Estimated by a model fitted to DFT

cubic Ca(111) deposited on tetragonal Ti5Si4(001) by ML-estimated r2SCAN+rVV10 -> work of separation 2 J/m²
face-centered cubic Au(100) deposited on monoclinic Gd3BiO3(100) by ML-estimated r2SCAN+rVV10 (remark: this method failed a lab check: work of separation) -> work of separation 1.48 J/m²
L12-ordered CuAu3(110) deposited on monoclinic Pd7Se2(001) by ML-estimated r2SCAN+rVV10 -> work of separation 2.41 J/m²
rhombohedral Bi2Te2Se(0001) deposited on trigonal CaMg2As2(0001) by ML-estimated r2SCAN+rVV10 -> work of separation 0.51 J/m²
I4/mmm Bi2O2Se(101) on C2/c GdNbO4(22-1) by ML-estimated r2SCAN+rVV10 -> work of separation 0.49 J/m²
chalcopyrite-type ZnSnSb2(101) deposited on tetragonal Zr3GeO8(101) by ML-estimated r2SCAN+rVV10 -> work of separation 0.96 J/m²
cubic CuI(110) deposited on cubic SrF2(110) by ML-estimated r2SCAN+rVV10 -> work of separation 0.36 J/m²
cubic V3Ge(111) deposited on 4H-CdBr2(0001) [4H polytype] by ML-estimated r2SCAN+rVV10 (remark: this method failed a lab check: work of separation) -> work of separation 0.89 J/m²
rock-salt ThGe(100) deposited on β-ThCl4(001) by ML-estimated r2SCAN+rVV10 (remark: this method failed a lab check: work of separation) -> work of separation 0.63 J/m²
cubic YMg(110) deposited on tetragonal Pd4S(100) by ML-estimated r2SCAN+rVV10 -> work of separation 4.07 J/m²
TiAl3-type NbGa3(001) deposited on orthorhombic ZnGeN2(010) by ML-estimated r2SCAN+rVV10 (remark: this method failed a lab check: work of separation) -> work of separation 2.31 J/m²
Fm-3m Al(111) on Pm-3m Ba3SnO(100) by ML-estimated r2SCAN+rVV10 -> work of separation 1.31 J/m²
F-43m YPtSb(110) on P-1 Te3SeO8(001) by ML-estimated r2SCAN+rVV10 -> work of separation 0.86 J/m²
body-centered cubic Li(111) deposited on B2 TbZn(111) by ML-estimated r2SCAN+rVV10 -> work of separation 1.7 J/m²
Im-3m Nb(110) on Fm-3m Na2O(110) by ML-estimated r2SCAN+rVV10 (remark: this method failed a lab check: work of separation) -> work of separation 1.77 J/m²
K(110)/fluorite-type SrF2(110) stack by ML-estimated r2SCAN+rVV10 (remark: this method failed a lab check: a work of adhesion's change between two substrates) -> work of separation 0.32 J/m²
R32 Ni3S2(10-11) on P213 PtAl(110) by ML-estimated r2SCAN+rVV10 -> work of separation 1.91 J/m²
tetragonal CuAu(101) deposited on cubic perovskite RbCaF3(100) by ML-estimated r2SCAN+rVV10 (remark: this method failed a lab check: work of separation) -> work of separation 0.54 J/m²
hexagonal Sc2O2S(0001) deposited on 4H SiC(0001)B by ML-estimated r2SCAN+rVV10 -> work of separation 1.46 J/m²
hexagonal Ho(10-10) deposited on hexagonal Zr(0001) by ML-estimated r2SCAN+rVV10 -> work of separation 2.85 J/m²
I4/mcm CuAl2(110) on P-4m2 AlGaAs2(001) [zincblende (100)] by ML-estimated r2SCAN+rVV10 (remark: this method failed a lab check: work of separation) -> work of separation 1.27 J/m²
cubic Laves phase NdPt2(111) deposited on cubic Ir(110) by ML-estimated r2SCAN+rVV10 -> work of separation 4.66 J/m²
hexagonal Sm(0001) deposited on cubic LaCd(111) by ML-estimated r2SCAN+rVV10 -> work of separation 1.82 J/m²
Al(001)/MoN-terminated δ-MoN-type MoN(11−20) stack by ML-estimated r2SCAN+rVV10 (remark: this method has passed no lab check, and failed one on pairs that react) -> work of separation 3.31 J/m²
R32 Ni3S2(10-11) on F-43m HfPdSn(100) by ML-estimated r2SCAN+rVV10 (remark: this method failed a lab check: work of separation) -> work of separation 1.98 J/m²
R-3m As(0001) on P-3m1 SrMg2Sb2(0001) by ML-estimated r2SCAN+rVV10 (remark: this method failed a lab check: work of separation) -> work of separation 0.48 J/m²
cubic InSb(110) deposited on skutterudite CoSb3(110) by ML-estimated r2SCAN+rVV10 -> work of separation 1.23 J/m²
hexagonal CdS(11-20) deposited on cubic NaBr(110) by ML-estimated r2SCAN+rVV10 -> work of separation 0.35 J/m²
I41/a BaAu2O4(110) on I-42d SiO2(101) by ML-estimated r2SCAN+rVV10 -> work of separation 2.4 J/m²
Pnma LaBO3(011) on I41/amd ZrSiO4(110) by ML-estimated r2SCAN+rVV10 -> work of separation 0.58 J/m²
tetragonal Mo5Si3(101) deposited on rhombohedral Zr3O(10-11) by ML-estimated r2SCAN+rVV10 -> work of separation 3.74 J/m²
hexagonal Pt2Si3(0001) deposited on hexagonal La(0001) by ML-estimated r2SCAN+rVV10 -> work of separation 3.49 J/m²